Estimated by a model fitted to DFT

{"compound": "4H-SiC", "system": "Sc_Si-Se_Si associate", "method": "surrogate DFT-HSE06", "remark": "shallow levels aren't counted", "charge-state transition level (+1/0) under the CBM [eV]": 0.83}
{"compound": "sinoite (Si2N2O)", "system": "Mo_Si-Te_N associate", "method": "estimated DFT-HSE06", "pair binding energy for Mo_Si⁻¹ + Te_N⁺¹ -> (Mo_Si–Te_N)⁰ (energy released on pairing) [eV]": 1.96}